Cd0.8125Zn0.1875Se/Hg0.4375Zn0.25Cd0.125Mg0.1875Se interface on a (001) Zn0.125Cd0.875Se substrate / ML-HSE06 with spin–orbit coupling (remark: this method failed a lab check) / Ec(Hg0.4375Zn0.25Cd0.125Mg0.1875Se) - Ec(Zn0.1875Cd0.8125Se): -0.3 eV
In0.0625Ga0.9375Sb/In0.9375Ga0.0625As on In0.81Al0.19As(001) / ML-HSE06 with spin–orbit coupling (remark: this method failed a lab check) / Ec(In0.9375Ga0.0625As) - Ec(In0.0625Ga0.9375Sb): -0.9 eV
Al0.25Ga0.75As0.8125P0.1875/In0.1875Al0.25Ga0.5625As0.4375P0.5625 interface on a (001) GaAs substrate / ML-HSE06 with spin–orbit coupling (remark: this method failed a lab check) / Ec(In0.1875Al0.25Ga0.5625As0.4375P0.5625) - Ec(Al0.25Ga0.75As0.8125P0.1875): 0.0 eV
Sn0.125Ge0.875/Ge0.6875Si0.3125 interface on a (001) Si0.75Ge0.25 substrate / ML-HSE06 with spin–orbit coupling (remark: this method failed a lab check) / Ec(Si0.3125Ge0.6875) - Ec(Ge0.875Sn0.125): 0.0 eV
Al0.875In0.125Sb/CdSe0.875S0.125 interface on a (110) In0.55Ga0.45As substrate / ML-HSE06 with spin–orbit coupling (remark: this method failed a lab check) / Ec(CdS0.125Se0.875) - Ec(In0.125Al0.875Sb): -0.8 eV
MgSe0.125S0.875/Al0.9375Ga0.0625As0.625P0.375 interface on a (001) AlAs0.3125P0.6875 substrate / ML-HSE06 with spin–orbit coupling (remark: this method failed a lab check) / Ec(Al0.9375Ga0.0625As0.625P0.375) - Ec(MgS0.875Se0.125): -0.3 eV
InSb0.6875As0.3125/In0.8125Ga0.1875As0.375Sb0.625 interface on a (001) In0.25Al0.75Sb substrate / ML-HSE06 with spin–orbit coupling (remark: this method failed a lab check) / Ec(In0.8125Ga0.1875As0.375Sb0.625) - Ec(InAs0.3125Sb0.6875): 0.0 eV
Si/Al0.6875Ga0.3125As0.125P0.875 interface on a (001) GaAs substrate / ML-HSE06 with spin–orbit coupling (remark: this method failed a lab check) / Ec(Al0.6875Ga0.3125As0.125P0.875) - Ec(Si): 0.4 eV
In0.625Ga0.375As0.5P0.5/Al0.25In0.75P interface on a (001) InP substrate / ML-HSE06 with spin–orbit coupling (remark: this method failed a lab check) / Ec(In0.75Al0.25P) - Ec(In0.625Ga0.375As0.5P0.5): 0.5 eV
Ge/Hg0.0625Mg0.9375S0.5625Se0.4375 interface on a (001) GaAs substrate / ML-HSE06 with spin–orbit coupling (remark: this method failed a lab check) / Ec(Hg0.0625Mg0.9375S0.5625Se0.4375) - Ec(Ge): 0.2 eV
AlAs/AlP0.25As0.75 interface on a (001) In0.625Al0.0625Ga0.3125As0.625P0.375 substrate / ML-HSE06 with spin–orbit coupling (remark: this method failed a lab check) / Ec(AlAs0.75P0.25) - Ec(AlAs): -0.1 eV
Ga0.0625In0.9375P/MgTe0.25S0.75 interface on a (001) InP substrate / ML-HSE06 with spin–orbit coupling (remark: this method failed a lab check) / Ec(MgS0.75Te0.25) - Ec(In0.9375Ga0.0625P): 0.9 eV
In0.0625Al0.9375P/Al0.5625Ga0.4375As0.5625P0.4375 on GaAs(001) / ML-HSE06 with spin–orbit coupling (remark: this method failed a lab check) / Ec(Al0.5625Ga0.4375As0.5625P0.4375) - Ec(In0.0625Al0.9375P): 0.4 eV
InP/In0.3125Al0.6875As on In0.3125Al0.6875P(001) / ML-HSE06 with spin–orbit coupling (remark: this method failed a lab check) / Ec(In0.3125Al0.6875As) - Ec(InP): 0.3 eV
InP0.3125As0.6875/Ga0.125Al0.875Sb interface on a (001) InAs substrate / ML-HSE06 with spin–orbit coupling (remark: this method failed a lab check) / Ec(Al0.875Ga0.125Sb) - Ec(InAs0.6875P0.3125): 1.2 eV
InP/In0.125Al0.875As0.125Sb0.875 interface on a (001) InAs substrate / ML-HSE06 with spin–orbit coupling (remark: this method failed a lab check) / Ec(In0.125Al0.875As0.125Sb0.875) - Ec(InP): 0.9 eV
Ge/Hg0.5Zn0.5S0.9375Se0.0625 interface on a (001) GaAs substrate / ML-HSE06 with spin–orbit coupling (remark: this method failed a lab check) / Ec(Hg0.5Zn0.5S0.9375Se0.0625) - Ec(Ge): -0.6 eV
In0.125Ga0.875As/GaAs0.3125P0.6875 on MgS(001) / ML-HSE06 with spin–orbit coupling (remark: this method failed a lab check) / Ec(GaAs0.3125P0.6875) - Ec(In0.125Ga0.875As): 0.4 eV
Al0.375Ga0.625P/GaAs0.375P0.625 on GaAs(001) / ML-HSE06 with spin–orbit coupling (remark: this method failed a lab check) / Ec(GaAs0.375P0.625) - Ec(Al0.375Ga0.625P): 0.3 eV
In0.125Al0.3125Ga0.5625As/Al0.875In0.125As interface on a (110) Ge0.90625Sn0.09375 substrate / ML-HSE06 with spin–orbit coupling (remark: this method failed a lab check) / Ec(In0.125Al0.875As) - Ec(In0.125Al0.3125Ga0.5625As): 0.2 eV
InP/Si0.4375Ge0.5Sn0.0625 interface on a (001) Si substrate / ML-HSE06 with spin–orbit coupling (remark: this method failed a lab check) / Ec(Si0.4375Ge0.5Sn0.0625) - Ec(InP): 0.0 eV
In0.25Ga0.75As0.1875P0.8125/AlP0.0625As0.9375 interface on a (001) In0.475Al0.525As substrate / ML-HSE06 with spin–orbit coupling (remark: this method failed a lab check) / Ec(AlAs0.9375P0.0625) - Ec(In0.25Ga0.75As0.1875P0.8125): 0.1 eV
InAs/GaAs interface on a (110) InP substrate / ML-HSE06 with spin–orbit coupling (remark: this method failed a lab check) / Ec(GaAs) - Ec(InAs): 0.1 eV
Hg0.6875Cd0.0625Mg0.25S0.6875Te0.3125/Cd0.875Mg0.125S0.25Se0.75 interface on a (110) ZnTe substrate / ML-HSE06 with spin–orbit coupling (remark: this method failed a lab check) / Ec(Cd0.875Mg0.125S0.25Se0.75) - Ec(Hg0.6875Cd0.0625Mg0.25S0.6875Te0.3125): 0.5 eV